Estimates, from a fitted model

For each compound: ML-estimated volume modulus [GPa]; ML-estimated enthalpy of formation [eV/atom]; ML-estimated melting temperature [K]
Ge₃In₄O₁₂: 150 -1.95 1804
GeV2H6: 76 -0.09 919
MnSb₀.₈Pd₀.₂: 56 -0.28 1173
MgSnO3 [R-3c]: 170 -2.44 2216
Y₄Dy₆O₁₅: 150 -3.90 2547
Nb₄SnYb₈: 53 -0.17 1170
Hf0.96Zr0.04C0.967: 240 -1.09 4031
PtCoCr: 210 -0.14 1709
BaGeSi₃O₉: 130 -2.98 1693
SP₂ [Cmc2₁]: 13 -0.21 668
YbSm3As3ClO13: 110 -2.78 1790
Li4Si3Sn10B3Mo3: 90 -0.20 1100
FeCsSiH₃P₂O₁₀ [P2₁/c]: 47 -2.18 931
Nd₁.₉₆Lu₀.₀₄O₃: 140 -3.74 2457
Ce0.52Nd0.48B6: 180 -0.53 2893
YBaPO: 68 -2.48 2071
Bi₂C₄Ca₃Na₄O₁₆: 65 -2.07 1255
SrMn₁.₉₅W₀.₀₅BiO₆: 130 -2.12 1598
Zn₈Ti: 90 -0.17 1080
Al₀.₄Ga₁.₆PbO₄: 73 -2.08 1442
ZnSiSb₂: 59 -0.06 944
As₂Pd₃S₈: 18 -0.27 834
CuClF: 28 -1.25 716
LiK₃Rh₂O₆: 51 -1.44 1079